# A fitted model's guesses

Q: What does ML-r2SCAN meta-GGA give for Sc3NbO2 (scandium niobium oxide) (space group Pmmn)?
A: The stiffness coefficient c33 is 217 GPa.

Q: What does ML-r2SCAN meta-GGA give for the V-Mo compound V5Mo4 (space group I4/mmm)?
A: The stiffness coefficient c33 is 354 GPa.

Q: What does ML-r2SCAN meta-GGA give for the Ir-Ag-Zn compound Ir4Ag3Zn (space group Pmm2)?
A: The stiffness coefficient c33 is 290 GPa.

Task: estimate the ML-r²SCAN+U result for Er4V2O9 (erbium vanadium oxide) (space group P-3c1).
Answer: stiffness coefficient c33 248 GPa

Q: What does ML-r2SCAN meta-GGA give for Pt2Cu2Ge (space group R-3m)?
A: The stiffness coefficient c33 is 288 GPa.

Q: What does ML-r2SCAN meta-GGA give for ZnSiBiSb (space group R3m)?
A: The stiffness coefficient c33 is 95 GPa.

Q: What does ML-r²SCAN+rVV10 give for Hf2TiTe4 (space group C2/m)?
A: The stiffness coefficient c33 is 112 GPa.

Task: estimate the ML-r2SCAN meta-GGA result for LaInTl (space group P63/mmc).
Answer: stiffness coefficient c33 66 GPa

Task: estimate the ML-r2SCAN meta-GGA result for the Ba-Au-Sn-Bi compound Ba2Au3Sn4Bi (space group P-4m2).
Answer: stiffness coefficient c33 85 GPa

Q: What does ML-r2SCAN meta-GGA give for Te2Ni2GaCo (space group I-42d)?
A: The stiffness coefficient c33 is 148 GPa.

Q: What does ML-r2SCAN meta-GGA give for the Fe-Zn-Al compound Fe2Zn3Al2 (space group C2/m)?
A: The stiffness coefficient c33 is 202 GPa.

Q: What does ML-r2SCAN meta-GGA give for the Cr-Ti-Al compound Cr4TiAl3 (space group I4/mcm)?
A: The stiffness coefficient c33 is 203 GPa.